Fm-3m HfO2(110) on I4/m Ga2Te5(121) was studied in ML-r2SCAN+rVV10 with HSE06 band edges, where its conduction band discontinuity ΔE_c (positive if higher in HfO₂) equals 1.46 eV.